formula	symmetry	case	functional	remark	result
ordered Na0.75Li0.25Au2(015) surface	Immm	-	ML-DFT-r2SCAN	-	WF 3.74 eV
BaS3	P-421m	Al on S's site	ML-r2SCAN+rVV10 with HSE06 band edges	further charges may be stable	transition level ε(-1/0) measured from the VBM 1.45 eV